Estimates from a network trained on simulations for real and hypothetical materials.

## KAcS2 (Pnma, No. 62)
ML-r2SCAN+rVV10 results
conduction-band effective mass: 0.72 m_e

## amorphous Sn5Te80S15
ML-DFT-r2SCAN results
remark: a learned potential made the glass
low-frequency dielectric constant: 37.1

## BiNi/a-HfSiO4 gate stack
ML-DFT-r2SCAN results
remark: a learned potential made the glass; this method failed a lab check
effective metal work function: 4.46 eV

## RhBiSb (P2_1/c, No. 14)
ML-DFT-r2SCAN results
G: 57 GPa

## cubic ZrN(100) deposited on cubic NaBr(100)
ML-r2SCAN+rVV10 with HSE06 band edges results
remark: this method failed a lab check
barrier height ΦBn: 0.33 eV

## Si0.21875Ge0.78125/Zn0.75Cd0.25Se heterostructure (substrate: GaP0.5Sb0.5(001))
ML-HSE06 with spin–orbit coupling results
remark: this method failed a lab check
valence band offset Ev(first layer) − Ev(second layer): 1.34 eV

## amorphous SiO2/HfO2 with an oxide layer of 50% Ti and 50% Yb
ML-DFT-r2SCAN results
remark: a learned potential made the glass; this method failed a lab check; the HfO2 is largely crystalline
Vth change: -0.084 V

## RbTiO(OH)3 (R-3, No. 148)
ML-DFT-r2SCAN results
ion-clamped dielectric constant: 2.73

## NiPdRhS4 (Ama2, No. 40), neutral sulfur vacancy (VS), under sulfur-rich conditions
ML-DFT-r2SCAN results
defect formation energy: 1.79 eV

## β-AlIn0.25Ga0.75O3/β-Al1.5Ga0.5O3 on β-Ga2O3(010)
an ML model of a dielectric-dependent hybrid with spin–orbit coupling results
remark: this method failed a lab check
valence band offset Ev(first layer) − Ev(second layer): 0.05 eV

## amorphous Zr–Mg–La–O–N (23.6 at.% Zr, 14.4 at.% Mg, 5.7 at.% La, 28.1 at.% O and 28.1 at.% N)
ML-r2SCAN+rVV10 results
remark: a learned potential made the glass
energy of formation: -2.40 eV atom⁻¹

## L21 SmAg2In
ML-DFT-r2SCAN results
G: 25.2 GPa